A fitted model's guesses for known or invented materials.

crystal  symmetry  system  functional  remark  result
francium iron telluride FrFeTe₂  Immm  (103) slab, from the bulk band edges  ML-r2SCAN+rVV10  -  ionisation energy 4.45 eV
InₓGa₁₋ₓSb (x = 0.1875)/AlₓGa₁₋ₓAs (x = 0.4375) interface grown on In₀.₅₆₂₅Al₀.₄₃₇₅P(001)  -  -  ML-HSE06 with spin–orbit coupling  this method failed a lab check  conduction band lineup (Al₀.₄₃₇₅Ga₀.₅₆₂₅As measured from In₀.₁₈₇₅Ga₀.₈₁₂₅Sb) 0.23 eV
crystalline Zr₃MoC₄ on a-HfO₂, with 7 O/nm² at the interface  -  -  ML-r²SCAN  a learned potential made the glass  unrelaxed W_sep 2.65 J m-2
TiFe₄CO₁₀  Pnma  point defect Tiᵢ  ML-HSE  further charges may be stable  (+/0) thermodynamic transition level above the valence band edge 3.18 eV
Na5TlBr6  C2/m  -  ML-HSE  -  estimated band gap 4.53 eV
ErGa₃ on a gallium nitride (101̄0) substrate  -  -  ML-r2SCAN with HSE06 band edges  this method failed a lab check; 4f levels left out  n-type Schottky barrier 0.78 eV
LiTi₃Tl₄V₄F₂₄  P2₁/m  -  ML-r2SCAN+U  -  estimated band gap 0.97 eV
W3Os on amorphous HfO2  -  -  ML-r²SCAN  a learned potential made the glass  unrelaxed W_sep 3.04 J m-2
BaHf8NbGa26AlO5  I4mm  (001) surface  an ML model of the study of adsorption in HSE06 (starting from r2SCAN's structures)  -  E_ads(H) from HSE06 -0.16 eV
BaEr2CuO5  Pnma  -  ML-r²SCAN  -  clamped-ion dielectric permittivity ε(∞) 4.64
cadmium vanadium oxide CdV₄O₁₁  C2/c  -  ML-r²SCAN  -  K0 37.3 GPa
FrMgSbTe3  P21/m  Pd on Sb's site, in the growth that favours it most  ML-r2SCAN+rVV10 with HSE06 band edges  further charges may be stable  E_form (EF at midgap) 1.07 eV